Approximate values from a learned model for known or invented materials

Pt3Ru on top of amorphous HfO2 / ML-r2SCAN meta-GGA (remark: a learned potential made the glass) / unrelaxed work of separation: 1.64 J/m²
Li2EuCuBi2SbS8 (P-1, #2) / ML-r2SCAN+rVV10 / estimated band gap: 0.00 eV
TiHSeF (R3m, #160) / ML-r2SCAN+rVV10 / electron effective mass: 1.31 electron masses
amorphous Al53Ge36Nb11 oxynitride with 30% N / ML-r2SCAN meta-GGA (remark: a learned potential made the glass) / estimated gap with tail states: 2.62 eV
CsLiBeBr4 (P-1, #2) / ML-r2SCAN+rVV10 / hole mass: 2.73 m_e
YTlF6 (R-3, #148) / ML-r2SCAN+U / hole mass: 5.9 m_e
KGa(SiO3)2 (C2/c, #15) / ML-r2SCAN meta-GGA / electron effective mass: 0.45 electron masses
a-Al27.3Zr12.8Si2.6O28.7N28.7 / ML-r2SCAN with HSE06's shift (remark: a learned potential made the glass; this method failed a lab check) / estimated Tauc gap: 3.70 eV
Ba (Fm-3m), dilute Al solute / ML-r2SCAN meta-GGA / heat of solution from its element: 0.19 eV
SrBe4O5 (Cmm2) / ML-r2SCAN meta-GGA / electron effective mass: 0.60 electron masses
(111)-oriented Ba2MgAg2 surface (P4/mbm, #127) / ML-RPBE / adsorption energy of OOH by RPBE: 1.65 eV
Os2HfSi (Fm-3m), (210) surface / ML-r2SCAN+rVV10 / ionization energy: 4.05 eV
LaYGa2O6 (R3, #146) / ML-HSE06 hybrid DFT / electronic permittivity: 4.09
BaNiO2 (Cmc21, #36) / ML-PBE0 / electronic permittivity: 4.19
K2BiTeO4(PO4) (Ibca) / ML-r2SCAN meta-GGA / estimated band gap: 3.18 eV
cobalt-magnesium-boron metallic glass (64 at.% Co, 6 at.% Mg and 30 at.% B) / ML-r2SCAN meta-GGA (remark: a learned potential made the glass) / formation energy: -0.02 eV/atom
NaLaTe2 (R-3m) / ML-r2SCAN meta-GGA / mean lattice thermal conductivity with one isotope of each element at 300 K by the Boltzmann equation in r2SCAN: 1.99 W/(m K)
Y3Mg3Ir2Ag (P-62m, #189) / ML-r2SCAN meta-GGA / shear modulus: 31.7 GPa
junction between InxGa1−xP (x = 0.8125) and In0.625Al0.375P0.5Sb0.5 (substrate: InAs0.75P0.25(001)) / ML-HSE06 with spin–orbit coupling (remark: this method failed a lab check) / hole barrier from the first layer into the second: -0.32 eV
BL TaPd2Te3 / ML-r2SCAN+rVV10 (remark: this method failed a lab check) / work of separation: 0.367 J/m²
HfTaN3 (Pcca, #54), Vac_Hf migration, ion charge: 2, path: the easiest / ML-r2SCAN on a learned potential's paths / migration barrier: 2.67 eV
SrMgRhZn (R3m, #160) / ML-r2SCAN meta-GGA / plasma frequency: 4.41 eV
Fe(110) on CoSi(001) (FeSi structure) / ML-r2SCAN+rVV10 (remark: this method failed a lab check) / work of separation: 4.13 J/m²
ZnO (zinc oxide) (P63mc, #186), Mg_Zn / ML-r2SCAN meta-GGA (remark: further charges may be stable) / transition level above valence band (+1/0): 0.01 eV
RbAg3Br6 (P1) / ML-r2SCAN+rVV10 / estimated band gap: 0.03 eV
(110)-oriented BaInGeSe3 surface (Pna21, #33), from the bulk band edges / ML-r2SCAN+rVV10 / ionization energy: 4.54 eV
SrPdCl6 (R-3m, #166) / ML-r2SCAN+rVV10 / bulk modulus: 27.8 GPa
(0001)-oriented BiCuSi surface (P63/mmc, #194) / ML-r2SCAN meta-GGA / work function: 3.94 eV
(001)-oriented CaHg3Ti4O12 surface (P1, #1) / ML-r2SCAN meta-GGA / surface energy: 0.95 J/m²
amorphous Al54Zr26Lu13B7 oxide / ML-r2SCAN+rVV10 (remark: a learned potential made the glass) / Young's modulus: 133 GPa
Ti6Bi10MoO30 (Aea2, #41), Vac_O migration, ion charge: -2, path: the easiest / ML-HSE06 on a learned potential's paths / migration barrier: 0.63 eV
(130)-oriented Ca2YMoO5N surface (Cmc21, #36) / ML-r2SCAN meta-GGA / surface energy: 0.80 J/m²